Note: every value here is a machine-learned estimate of the named method's result; none was calculated or measured. Some random noise has been added.

ML-predicted r2SCAN+rVV10 puts the film-substrate work of separation (including relaxation, with the impurity remaining on the surface where it is more stable) for the Ru (0001)/B-terminated HfB₂ (0001) junction incorporating 3.4 atoms/nm² of fluorine (remark: this method has passed no lab check, and failed one on pairs that react) at about 2.88 J/m².
For a layer of Bi (0001) on a substrate of MoSi₂ (110) with 4.9e14 chlorine atoms per square centimetre sandwiched between them (remark: not checked against measurements), we find the ML-predicted r²SCAN separation energy per unit area (after relaxation, impurity kept on the side that minimizes the energy) to be about 0.2 J/m².
The ML-predicted r²SCAN result for the relaxed film-substrate work of separation of Mo (110) in contact with YF₃ (010) across an interface containing fluorine impurities at 6.0e14 cm⁻² (remark: not checked against measurements) is about 0.41 J/m².
Based on ML-predicted r²SCAN, the interfacial work of separation (both surfaces relaxed, impurity retained by the one that binds it more strongly) for NbN (001) covered first with 6.2 oxygen atoms per square nanometre and then with Sn (100) (remark: not checked against measurements) is estimated at 0.3 J/m².
Entry for the Re (0001)/VB (111) interface after the addition of an amount of chlorine equivalent to 0.88 ML (remark: not checked against measurements): ML-predicted r²SCAN film-substrate work of separation (including relaxation, with the impurity remaining on the surface where it is more stable) = about 2.0 J/m².
Q: What is the ML-predicted r2SCAN+rVV10 separation energy per unit area (after relaxation, impurity kept on the side that minimizes the energy) for the Rh (001)/corundum-type Ga₂O₃ (11-20) interface with 2.6 atoms of carbon per square nanometre (remark: this method failed a lab check: a work of adhesion's change between two substrates)? A: 1.5 J/m².
Modelling W (110) on LaOBr (001) with 10.5 atoms of chlorine per square nanometre where the two meet (remark: this method failed a lab check: a work of adhesion's change between two substrates) with ML-predicted r2SCAN+rVV10, one finds that the work of adhesion (energy per area to part the interface into relaxed surfaces, leaving the impurity where the energy is lower) is 0.27 J/m².
In ML-predicted r2SCAN+rVV10, the relaxed work of separation (cost per unit area of detaching the film, with the impurity on the more favourable face) associated with K (110) on PtSi (210) with titanium at 5.5 atoms per nm² where the two meet (remark: this method has passed no lab check, and failed one on pairs that react) is about 1.0 J/m².
Next is Ta (110) on TiN (110) with nitrogen impurities at 1.4e15 cm⁻² between them (remark: not checked against measurements), where ML-predicted r²SCAN puts the separation energy per unit area (after relaxation, impurity kept on the side that minimizes the energy) at 1.0 J/m².
The impurity-modified work of separation for the Sb (0001)/NiSi (111) boundary decorated with chlorine at an areal density of 7.0 nm^-2 (remark: not checked against measurements), according to ML-predicted r²SCAN, is 0.3 J/m².
Property: work of separation; system: Cu (111) on MoO₂ (-101) with 7.4 atoms/nm² of fluorine where the two meet (remark: this method has passed no lab check, and failed one on pairs that react); ML-predicted r2SCAN+rVV10 value: 2.1 J/m².
According to ML-predicted r²SCAN, the relaxed film-substrate work of separation for an overlayer of Ag (111) on B-terminated TiB₂ (0001) with carbon at a dose of 1.8e14 cm^-2 at the buried interface (remark: not checked against measurements) equals about 1.8 J/m².
For Rh (111) bonded to MgO (110) with 7.2 atoms/nm² of hydrogen in between (remark: this method failed a lab check: a work of adhesion's change between two substrates), we find the ML-predicted r2SCAN+rVV10 relaxed work of separation (impurity left on the energetically preferred surface) to be 1.6 J/m².
ML-predicted r2SCAN+rVV10 work of separation (relaxed separated slabs minus the joined interface, per unit area, with the impurity on its preferred side) for the interface between In (101) and polar orthorhombic hafnia-type HfO₂ (100) containing 13.2 atoms of aluminum per square nanometre (remark: this method failed a lab check: a work of adhesion's change between two substrates): about 1.01 J/m².
Using ML-predicted r2SCAN+rVV10, we find that the work of adhesion (energy per area to part the interface into relaxed surfaces, leaving the impurity where the energy is lower) for the Bi (0001)/NbO (110) stack with 9.5 atoms of nitrogen per square nanometre between the layers (remark: this method has passed no lab check, and failed one on pairs that react) is 0.5 J/m².
